# ML estimates for possibly hypothetical materials (not first-principles results)

ML-r²SCAN run on orthorhombic lanthanum rhodium antimonide LaRh5Sb3 [Cmcm] finished: binding energy per atom relative to free atoms (SOC included) = 4.82 eV/atom
ML-r²SCAN run on cubic Zr-Al-Ni-Rh compound Zr3Al3Ni15Rh [F-43m] finished: binding energy per atom relative to free atoms (SOC included) = 5.10 eV/atom
ML-r²SCAN run on rhombohedral Yb-Cu compound Yb3Cu4 [R-3] finished: binding energy per atom relative to free atoms (SOC included) = 3.37 eV/atom
ML-r²SCAN run on tetragonal Sc-V compound ScV [P4/nmm] finished: binding energy per atom relative to free atoms (SOC included) = 4.24 eV/atom
ML-r²SCAN run on monoclinic iridium bismuth selenide Ir8Bi2Se [C2/m] finished: binding energy per atom relative to free atoms (SOC included) = 5.08 eV/atom
ML-r²SCAN+rVV10 run on trigonal indium rhodium sulfide In10RhS10 [P3m1] finished: binding energy per atom relative to free atoms (SOC included) = 3.53 eV/atom
ML-r²SCAN run on hexagonal lanthanum niobium gallium germanide La2Nb5GaGe7 [P63/mmc] finished: binding energy per atom relative to free atoms (SOC included) = 5.20 eV/atom
ML-r²SCAN run on tetragonal tantalum manganese carbide TaMnC2 [P4/mmm] finished: binding energy per atom relative to free atoms (SOC included) = 6.71 eV/atom